# Output of a DFT surrogate for materials that may not exist

cubic YB12(110)/rhombohedral LaAlO3(10-14) contact by ML-r2SCAN+rVV10 with HSE06 band edges (remark: this method failed a lab check) => hole barrier 4.00 eV
W(110) [Im-3m]/hexagonal InGaO3(0001) contact by ML-r2SCAN+rVV10 with HSE06 band edges (remark: this method failed a lab check) => hole barrier 3.38 eV
Pm-3m YPd3(111) on Fd-3m MgRh2O4(111), fit 3 by ML-r2SCAN+rVV10 with HSE06 band edges (remark: this method failed a lab check) => hole barrier 2.09 eV
tetragonal TiAl3(001)/hexagonal CuScO2(10-10) contact by ML-r2SCAN+rVV10 with HSE06 band edges (remark: this method failed a lab check) => hole barrier 2.14 eV
hexagonal TaSi2(10-10)/tetragonal CaWO4(101) contact, fit 2 by ML-r2SCAN+rVV10 with HSE06 band edges (remark: this method failed a lab check) => hole barrier 4.62 eV
hexagonal Nb3Te4(10-10)/rhombohedral Bi4Te3(10-14) contact by ML-r2SCAN+rVV10 with HSE06 band edges (remark: this method failed a lab check) => hole barrier 0.06 eV
rhombohedral Y2C(10-14)/monoclinic AlGa3N4(010) [wurtzite (11-20)] contact by ML-r2SCAN+rVV10 with HSE06 band edges (remark: this method failed a lab check) => hole barrier 2.49 eV
cubic VN(100)/tetragonal Zr3GeO8(001) contact by ML-r2SCAN+rVV10 with HSE06 band edges (remark: this method failed a lab check) => hole barrier 4.25 eV
cubic Li(110)/hexagonal Na3Sb(10-11) contact by ML-r2SCAN+rVV10 with HSE06 band edges (remark: this method failed a lab check) => hole barrier 1.15 eV
cubic ThSe(100)/Mg2SbN3(100) [Cmc2_1] contact by ML-r2SCAN+rVV10 with HSE06 band edges (remark: this method failed a lab check) => hole barrier 2.33 eV
TiSi2(001) [Fddd]/cubic AgBr(100) contact by ML-r2SCAN+rVV10 with HSE06 band edges (remark: this method failed a lab check) => hole barrier 1.31 eV
tetragonal TaAs(001)/cubic KBr(100) contact, fit 2 by ML-r2SCAN+rVV10 with HSE06 band edges (remark: this method failed a lab check) => hole barrier 4.85 eV
P-6m2 ZrTe(10-10) on P21/c ZrO2(110) by ML-r2SCAN+rVV10 with HSE06 band edges (remark: this method failed a lab check) => hole barrier 2.61 eV
tetragonal ZrH2(101)/cubic Ca3PN(110) contact by ML-r2SCAN+rVV10 with HSE06 band edges (remark: this method failed a lab check) => hole barrier 0.25 eV
tetragonal Nb5Se4(110)/monoclinic As2S3(010) contact by ML-r2SCAN+rVV10 with HSE06 band edges (remark: this method failed a lab check) => hole barrier 1.78 eV
Pnnm Pd2B(101) on I41/amd TiO2(101) by ML-r2SCAN+rVV10 with HSE06 band edges (remark: this method failed a lab check) => hole barrier 3.33 eV
cubic Ir(100)/orthorhombic Si2N2O(100) contact by ML-r2SCAN+rVV10 with HSE06 band edges (remark: this method failed a lab check) => hole barrier 2.26 eV
tetragonal TiAl(101)/cubic C(110) contact, fit 3 by ML-r2SCAN+rVV10 with HSE06 band edges (remark: this method failed a lab check) => hole barrier 1.02 eV
orthorhombic Cr3C(001)/4H SiC(11-20) contact by ML-r2SCAN+rVV10 with HSE06 band edges (remark: this method failed a lab check) => hole barrier 1.73 eV
Fm-3m Cu(110) on Pbcn CaB2O4(001) by ML-r2SCAN+rVV10 with HSE06 band edges (remark: this method failed a lab check) => hole barrier 4.36 eV
P-6m2 MoP(10-10) on Pmc21 AlGaN2(010) [wurtzite (10-10)] by ML-r2SCAN+rVV10 with HSE06 band edges (remark: this method failed a lab check) => hole barrier 2.76 eV
P63/mmc Re(10-11) on F-43m AlAs(110) by ML-r2SCAN+rVV10 with HSE06 band edges (remark: this method failed a lab check) => hole barrier 1.35 eV
cubic LaMg2(110)/triclinic HfZrO4(101) [baddeleyite (-101)] contact by ML-r2SCAN+rVV10 with HSE06 band edges (remark: this method failed a lab check) => hole barrier 4.65 eV
hexagonal Zr5Si3(10-10)/tetragonal ZnAl2Se4(001) contact by ML-r2SCAN+rVV10 with HSE06 band edges (remark: this method failed a lab check) => hole barrier 2.06 eV